Approximate values: calculated results with some random noise added.

The short answer is that the approximate r2SCAN+rVV10 with HSE06 band edges conduction band offset Ec(film) − Ec(substrate) for a rhombohedral LaAlO3(10-14)/trigonal Si3N4(10-10) stack is -2.77 eV.
In the case of an ε-GaSe(0001)/UO2F2(0001) stack, the conduction band offset Ec(film) − Ec(substrate) from approximate r2SCAN+rVV10 with HSE06 band edges is about 0.86 eV.
For reference, the approximate r2SCAN+rVV10 with HSE06 band edges conduction band offset Ec(film) − Ec(substrate) for a RbHoSe2(0001)/hexagonal CdSe(10-10) stack (remark: 4f levels left out) is 2.9 eV.
The predicted conduction band offset Ec(film) − Ec(substrate) for a SrS2(112)/CuAlTe2(110) stack, using approximate r2SCAN+rVV10 with HSE06 band edges, is -0.36 eV.
For reference, the approximate r2SCAN+rVV10 with HSE06 band edges conduction band offset Ec(film) − Ec(substrate) for a RuAs2(001)/SrTa4O11(10-12) stack is about -1.06 eV.
Within the approximate r2SCAN+rVV10 with HSE06 band edges approximation, the conduction band offset Ec(film) − Ec(substrate) for an YNiBi(110)/CuInTe2(110) stack takes the value about 0.37 eV.
System: a RbLaSe2(10-11)/InGaAs2(100) [zincblende (110)] stack; functional: approximate r2SCAN+rVV10 with HSE06 band edges; conduction band offset Ec(film) − Ec(substrate): 1.2 eV.
If approximate r2SCAN+rVV10 with HSE06 band edges is used for F-43m BN(100) on I4/mmm SnF4(001), the resulting conduction band offset Ec(film) − Ec(substrate) is about 2.7 eV.
We report the approximate r2SCAN+rVV10 with HSE06 band edges conduction band offset Ec(film) − Ec(substrate) for a HfO2(010) (Pbca)/SrO(100) stack as about 0.66 eV.
The conduction band offset Ec(film) − Ec(substrate) for a rhombohedral Al2O3(0001)/SiC2N4(111) stack, according to approximate r2SCAN+rVV10 with HSE06 band edges, is 2.26 eV.
Modelling a CuCl(110)/FeSi(110) stack with approximate r2SCAN+rVV10 with HSE06 band edges, one finds that the conduction band offset Ec(film) − Ec(substrate) is -0.16 eV.
When I4/mmm Na2HgO2(001) on C2/m Zn2V2O7(110) is treated with approximate r2SCAN+rVV10 with HSE06 band edges, the conduction band offset Ec(film) − Ec(substrate) is about 1.88 eV.
[approximate r2SCAN+rVV10 with HSE06 band edges] The conduction band offset Ec(film) − Ec(substrate) for a HoAuSn(100)/CdZnTe2(100) [zincblende (110)] stack (remark: 4f levels left out) is about -0.6 eV.
Within approximate r2SCAN+rVV10 with HSE06 band edges, the conduction band offset Ec(film) − Ec(substrate) for a cubic SrZrO3(110)/TaRuSb(110) stack comes to 0.05 eV.
Turning to a Pb3O4(100)/SiO2(001) (I-42d) stack, the approximate r2SCAN+rVV10 with HSE06 band edges conduction band offset Ec(film) − Ec(substrate) amounts to about -4.4 eV.
Going by approximate r2SCAN+rVV10 with HSE06 band edges, the conduction band offset Ec(film) − Ec(substrate) for a BaZrO3(100)/Ca2Si(100) stack should be -0.24 eV.
Method: approximate r2SCAN+rVV10 with HSE06 band edges; property: conduction band offset Ec(film) − Ec(substrate); structure: a FeS2(100)/SrBi2Ta2O9(100) stack; value: about 0.18 eV.
